Task: estimate the ML-r²SCAN+rVV10 result for cubic LaTe(100) on a B2 ThTe(110) substrate (remark: this method failed a lab check).
Answer: work of separation 1.12 J m-2

Q: What does ML-r²SCAN+rVV10 give for hexagonal NbSi2(10-11) on a hexagonal Hf2S(0001) substrate (remark: this method failed a lab check)?
A: The work of separation is 4.05 J m-2.

Q: What does ML-r²SCAN+rVV10 give for P41212 SiO2(101) on P42/mnm MoO2(101) (remark: this method failed a lab check)?
A: The work of separation is 2.71 J m-2.

Q: What does ML-r²SCAN+rVV10 give for orthorhombic FeB(210) on a trigonal Ge2As2Te5(0001) substrate (remark: this method failed a lab check)?
A: The work of separation is 0.89 J m-2.

Task: estimate the ML-r²SCAN+rVV10 result for TiSi2(021) [Cmcm] on a L12-ordered CuAu3(100) substrate (remark: this method failed a lab check).
Answer: work of separation 2.98 J m-2

Task: estimate the ML-r²SCAN+rVV10 result for Pa-3 PdSb2(110) on I4/mmm Ba2HfS4(001) (remark: this method failed a lab check).
Answer: work of separation 0.64 J m-2

Q: What does ML-r²SCAN+rVV10 give for B3 AlSb(110) on a trigonal B2O3(01-11) substrate (remark: this method failed a lab check)?
A: The work of separation is 0.24 J m-2.

Task: estimate the ML-r²SCAN+rVV10 result for Cmc21 WP2(010) on I41/amd MoB(001), fit 2 (remark: this method failed a lab check).
Answer: work of separation 2.26 J m-2

Task: estimate the ML-r²SCAN+rVV10 result for cubic SrSe(100) on an orthorhombic Rh2O3(100) substrate (remark: this method failed a lab check).
Answer: work of separation 1.40 J m-2

Task: estimate the ML-r²SCAN+rVV10 result for cubic Mo3Ga(110) on a rhombohedral SrUO4(11-20) substrate (remark: this method failed a lab check).
Answer: work of separation 2.49 J m-2

Q: What does ML-r²SCAN+rVV10 give for orthorhombic Ir2Si(010) on a rhombohedral Ga2O3(0001) substrate (remark: this method failed a lab check)?
A: The work of separation is 1.45 J m-2.

Q: What does ML-r²SCAN+rVV10 give for hexagonal AuSn(0001) on a tetragonal AgInS2(101) substrate (remark: this method failed a lab check)?
A: The work of separation is 1.11 J m-2.

Task: estimate the ML-r²SCAN+rVV10 result for Pbca PdS2(001) on P63mc CdS(10-10) (remark: this method failed a lab check).
Answer: work of separation 0.37 J m-2

Task: estimate the ML-r²SCAN+rVV10 result for rhombohedral RbDyS2(10-14) on a hexagonal MoTe2(0001) substrate (remark: this method failed a lab check).
Answer: work of separation 0.32 J m-2

Q: What does ML-r²SCAN+rVV10 give for Immm V3B4(001) on F-43m BAs(100) (remark: this method failed a lab check)?
A: The work of separation is 3.58 J m-2.

Task: estimate the ML-r²SCAN+rVV10 result for L12 ScRh3(110) on a TiSi2(111) [Fddd] substrate (remark: this method failed a lab check).
Answer: work of separation 4.79 J m-2